Estimates, from a fitted model

# ML-estimated band gap energy [electron volts]; ML-estimated formation enthalpy per atom [eV/atom]
LaAgTeS (R-3m, rhombohedral), 1.9 -1.44
MgCd<sub>2</sub>HgTe<sub>4</sub>, 1.3 -0.53
Fe<sub>2</sub>BiAs<sub>3</sub>O<sub>12</sub>, 2.2 -1.51
HgZn<sub>4</sub>SeTe<sub>4</sub>, 1.3 -0.53
Lu<sub>0.62</sub>Ho<sub>0.38</sub>VO<sub>4</sub>, 3.7 -3.15
RbAsH2S4, 2.9 -0.48
Ag<sub>1.2</sub>Na<sub>0.8</sub>O, 2.0 -0.78
Hg0.92Te0.08S (F-43m), 1.2 -0.24